## Pnma TiSi(001) on Fm-3m PbSe(111)
ML-r2SCAN+rVV10 with HSE06 band edges results
remark: this method failed a lab check
electron Schottky barrier: -0.35 eV

## GaP–Al0.5625Ga0.4375As0.8125P0.1875 heterointerface, (001) orientation, at the in-plane lattice constant of GaAs
ML-HSE06 + spin-orbit coupling results
remark: this method failed a lab check
ΔE_v (first layer relative to the second layer): 0.11 eV

## RhSn3In5Sc3Ca3 (#12)
ML-DFT (r2SCAN) results
bulk elastic modulus: 60 GPa

## cubic TaIr3(100) on chalcopyrite AgInTe2(001)
ML-r2SCAN+rVV10 results
remark: this method failed a lab check
work of separation per unit area: 2.81 J/m2